Properties predicted by machine learning for materials that may not exist (not simulated directly)

compound	space group	system	functional	remark	result
monoclinic Sr3V4(PO4)6	P21, monoclinic	-	ML-r²SCAN+U	-	mean electron mass 32 m_e
ZnO(0001)/ScZn interface	-	-	ML-DFT (r2SCAN)	-	interface energy -3.9 J/m²
orthorhombic Mn3AlO6	I222, orthorhombic	-	ML-DFT (r2SCAN)	-	shear modulus 73 GPa
orthorhombic Fe2Cu3Pt3	Pmmm, orthorhombic	-	ML-DFT (r2SCAN)	-	shear modulus 77 GPa
AlGaN2(10-10)/VNi2Ga interface	-	-	ML-r²SCAN with HSE06 band edges	this method failed a lab check	electron barrier 1.8 eV
β-Al0.5In0.25Ga1.25O3/β-Al0.5Ga1.5O3 interface, coherently strained to (010)-oriented β-Al0.25Ga1.75O3	-	-	an ML model of a dielectric-dependent hybrid+SOC	this method failed a lab check	electron barrier from the first layer into the second 0.3 eV
orthorhombic Zr3TeSe5	Cmc21, orthorhombic	-	ML-hybrid DFT (HSE06)	-	predicted band gap 0.6 eV
bilayer AgSe2Cl	-	-	ML-r²SCAN+rVV10	this method failed a lab check	work of separation 0.30 J/m²
1L-Sb2Te3/Pt3Sn(111) interface	-	-	ML-r²SCAN+rVV10 with HSE06 band edges	this method failed a lab check	electron barrier 0.0 eV
LaS on Cd2SeTe(001)	-	-	ML-r²SCAN with HSE06 band edges	this method failed a lab check	electron barrier -0.1 eV
omega-Hf	-	dilute Sc solute	ML-DFT (r2SCAN)	-	heat of solution from its element 0.0 eV
YRh2(100) [Fd-3m]/ZnSe(100) [F-43m]	-	-	ML-r²SCAN+rVV10 with HSE06 band edges	this method failed a lab check	electron barrier 1.1 eV
amorphous (TiO2)0.652(HfO2)0.261(Ta2O5)0.087	-	-	ML-r²SCAN+rVV10	a learned potential made the glass	density 6.1 g/cm³
1L-GeS/Al(110) interface	-	-	ML-r²SCAN+rVV10	-	unrelaxed work of separation 1.1 J/m²
Ba4Cd2GeSi3O14	Cm	-	ML-DFT (r2SCAN)	-	electronic permittivity 3.1
tetragonal BaCu4Nb4	P4/nbm, tetragonal	-	ML-r²SCAN+U	-	plasma frequency 3.2 eV